Surrogate-model predictions

When Li replacing a Hf atom paired with Ta on the Hf site in polar orthorhombic HfO2 is calculated with ML-HSE06 (remark: shallow levels aren't counted), the transition level above valence band (-4/-6) is 5.72 eV.